1. non-crystalline (In2O3)0.342(MgO)0.562(WO3)0.068(Ga2O3)0.027: ML-r²SCAN+rVV10 (remark: a learned potential made the glass) Young's modulus 113 GPa
2. zinc tungstate (010)/niobium(110) interface: ML-r²SCAN+rVV10 with HSE06 band edges electron barrier height 0.42 eV
3. Ni2CrSnO6 (space group R3): ML-r²SCAN+U predicted band gap E_g 0.12 eV
4. aluminum fluoride (01−12)/indium(101) interface: ML-r²SCAN+rVV10 (remark: this method failed a lab check) interfacial work of separation 0.26 J m-2
5. ZnAgSi (space group Pnma): ML-DFT-r2SCAN bulk elastic modulus 90 GPa
6. amorphous Mg56Si32Mo12 oxide: ML-r²SCAN+rVV10 (remark: a learned potential made the glass) mass density (ρ) 3.35 g/cm^3
7. VAsO4 (space group P21/c): ML-r²SCAN+D3 bulk elastic modulus 99 GPa
8. GaAs/In0.25Al0.3125Ga0.4375As on GaAs(001): ML-HSE06 + SOC (remark: this method failed a lab check) E_c(second layer) - E_c(first layer) 0.08 eV
9. a-Ho0.7Zr0.3O1.41N0.16/indium antimonide stack: ML-r²SCAN with hybrid band edges (remark: a learned potential made the glass; this method failed a lab check; 4f levels left out) E_c(insulator) - E_c(semiconductor) 2.89 eV
10. Ti7Sn8MoF40 (space group P-1): ML-DFT-r2SCAN heat of formation -3.05 eV per atom
11. Cs6Ge3H9F5 (space group P21/c): ML-r²SCAN+rVV10 bulk elastic modulus 15.2 GPa
12. BErO3 (space group Ibca): ML-DFT-r2SCAN hole mass 2.56 m₀